These calculated values have been blurred a little, so none is exact.

[approximate r2SCAN+rVV10 with HSE06 band edges] The electron barrier from C into HfO$_{2}$ for Fm-3m HfO2(110) on Fd-3m C(110) is about -2.6 eV.
This section concerns the trigonal HfS$_{2}$(0001)/rhombohedral Ba$_{2}$PCl(0001) heterointerface, whose electron barrier from Ba$_{2}$PCl into HfS$_{2}$ in approximate r2SCAN+rVV10 with HSE06 band edges is -0.93 eV.
The table lists the approximate r2SCAN+rVV10 with HSE06 band edges electron barrier from BaTiO$_{3}$ into ThCu$_{2}$P$_{2}$ for the trigonal ThCu$_{2}$P$_{2}$(0001)/tetragonal BaTiO$_{3}$(100) heterointerface as 0.4 eV.
Estimated electron barrier from AlGaAs$_{2}$ into Sc$_{2}$O$_{3}$ for the cubic Sc$_{2}$O$_{3}$(110)/tetragonal AlGaAs$_{2}$(112) [zincblende (110)] heterointerface (approximate r2SCAN+rVV10 with HSE06 band edges): about 1.10 eV.
Approximate r2SCAN+rVV10 with HSE06 band edges electron barrier from RbNdS$_{2}$ into GeS for the orthorhombic GeS(100)/rhombohedral RbNdS$_{2}$(0001) heterointerface (remark: 4f levels left out): about -2.25 eV.
For the electron barrier from Ag$_{2}$ZnSnS$_{4}$ into GaP for the cubic GaP(100)/stannite-type Ag$_{2}$ZnSnS$_{4}$(001) heterointerface, the approximate r2SCAN+rVV10 with HSE06 band edges value is about 1.9 eV.
With exchange and correlation described by approximate r2SCAN+rVV10 with HSE06 band edges, the electron barrier from InN into CaMg$_{2}$N$_{2}$ for the trigonal CaMg$_{2}$N$_{2}$(0001)/hexagonal InN(0001)A heterointerface is 3.41 eV.
Going by approximate r2SCAN+rVV10 with HSE06 band edges, the electron barrier from Ba$_{2}$TiO$_{4}$ into Ta$_{3}$N$_{5}$ for the anosovite-type Ta$_{3}$N$_{5}$(001)/monoclinic Ba$_{2}$TiO$_{4}$(10$\bar{1}$) heterointerface should be -2.50 eV.
The value we adopt for the approximate r2SCAN+rVV10 with HSE06 band edges electron barrier from ZrO$_{2}$ into MgF$_{2}$ of the tetragonal MgF$_{2}$(101)/monoclinic ZrO$_{2}$(110) heterointerface is 1.8 eV.
The approximate r2SCAN+rVV10 with HSE06 band edges number for the electron barrier from GeO$_{2}$ into BN of the zinc-blende BN(110)/trigonal GeO$_{2}$(10$\bar{1}$1) heterointerface is about 1.93 eV.
For the t-HfO$_{2}$(100)/cubic GaN(110) heterointerface, the electron barrier from GaN into HfO$_{2}$ expected from approximate r2SCAN+rVV10 with HSE06 band edges is 1.8 eV.
